compound	method	remark	ΔEf [eV/atom]
glassy Sb₂₆Se₅₆Te₁₈	ML-r2SCAN+D3	a learned potential made the glass	-0.07
amorphous Si69Y31 oxynitride with 12% N	ML-r2SCAN	a learned potential made the glass	-2.93
amorphous La52As27Y21 oxide	ML-r2SCAN	a learned potential made the glass	-3.20
glassy Ga₃₀Se₇₀	ML-r2SCAN+D3	a learned potential made the glass	-0.39
glassy Ge₂₈S₈Te₆₄	ML-r2SCAN+D3	a learned potential made the glass	0.03
amorphous As41Si13Se40Te6	ML-r2SCAN+D3	a learned potential made the glass	-0.09
amorphous Si31Al28Y26La15 oxynitride with 31% N	ML-r2SCAN	a learned potential made the glass	-2.72
glassy 74.2SiO₂–25.8La₂O₃ (mol%)	ML-r2SCAN	a learned potential made the glass	-3.28
glassy Ge₂₅Sb₁₁Si₅Se₅₉	ML-r2SCAN+D3	a learned potential made the glass	-0.20
glassy Ge₄₃Sb₅Si₅Se₂₇Te₂₀	ML-r2SCAN+D3	a learned potential made the glass	-0.03
glassy Si₀.₅₅Ta₀.₄₅O₁.₈₇₇N₀.₂₃₂	ML-r2SCAN	a learned potential made the glass	-2.67
amorphous As39Si7Sb5Se40Te9	ML-r2SCAN+D3	a learned potential made the glass	-0.05
amorphous Si78Sr22 oxynitride with 29% N	ML-r2SCAN	a learned potential made the glass	-2.42
glassy Sb₂₆Te₇₄	ML-r2SCAN+D3	a learned potential made the glass	0.03
glassy Ge₂₄Si₉Ga₆Te₆₁	ML-r2SCAN+D3	a learned potential made the glass	0.00
amorphous Mg39Si39Al22 oxide	ML-r2SCAN	a learned potential made the glass	-2.97